Surrogate-model predictions for possibly hypothetical materials (not first-principles results)

ML-r2SCAN meta-GGA predicts that LaCeGa14Pd10 in No. 44 has a reflectance at the dip of 50.0 %.
ML-r²SCAN+rVV10 predicts that Pb2Ca4Bi3F2 in No. 139 has a reflectance at the dip of 37.5 %.
ML-r²SCAN+rVV10 gives Ti2TaP2 in R-3m a reflectance at the dip of 44.3 %.
ML-r2SCAN meta-GGA predicts that Y2Ti2AlFe3Ni5Ir2 in Amm2 has a reflectance at the dip of 53.2 %.
ML-r2SCAN meta-GGA gives Zr5N2 in No. 166 a reflectance at the dip of 43.6 %.
ML-r2SCAN meta-GGA predicts that Ca3ZnRu4 in No. 59 has a reflectance at the dip of 49.6 %.
ML-r2SCAN meta-GGA predicts that LaSc3Ag2 in No. 123 has a reflectance at the dip of 52.1 %.
ML-r2SCAN meta-GGA predicts that W2Mo2C3 in No. 194 has a reflectance at the dip of 48.2 %.
ML-r2SCAN meta-GGA predicts that ScTiY in I4mm has a reflectance at the dip of 47.3 %.
ML-r2SCAN meta-GGA gives Y2In3Sn3 in No. 38 a reflectance at the dip of 66.1 %.
ML-r2SCAN meta-GGA gives Sr2Pt3Ga4Al in No. 115 a reflectance at the dip of 51.4 %.
ML-r2SCAN meta-GGA predicts that MgAgAl4 in No. 12 has a reflectance at the dip of 77.4 %.
ML-r2SCAN meta-GGA predicts that Ba2Zn3Ga4Al in No. 115 has a reflectance at the dip of 51.3 %.
ML-r2SCAN meta-GGA predicts that Y2Cu4SnGa3 in No. 115 has a reflectance at the dip of 40.9 %.
ML-r2SCAN meta-GGA predicts that ScHf4As8 in No. 194 has a reflectance at the dip of 46.6 %.
ML-r2SCAN meta-GGA predicts that Sc3Ru4Al in No. 47 has a reflectance at the dip of 34.0 %.
ML-r2SCAN meta-GGA gives Pd4GeP in Pnma a reflectance at the dip of 48.4 %.
ML-r2SCAN meta-GGA gives Zn3Sn in Pm-3m a reflectance at the dip of 77.9 %.
ML-r2SCAN meta-GGA predicts that Sc2AlFePd8 in No. 71 has a reflectance at the dip of 53.0 %.
ML-r2SCAN meta-GGA gives Ca3Cu4Ge4 in No. 71 a reflectance at the dip of 35.0 %.
ML-r2SCAN meta-GGA gives Sc2Rh3Au3 in No. 99 a reflectance at the dip of 51.1 %.
ML-r2SCAN meta-GGA predicts that La2Hf2Co5Cu6Ni in I4/mmm has a reflectance at the dip of 52.0 %.
ML-r2SCAN meta-GGA gives YIn2 in No. 227 a reflectance at the dip of 54.5 %.
ML-r2SCAN meta-GGA gives Sr21Al39V2Pt in No. 164 a reflectance at the dip of 53.4 %.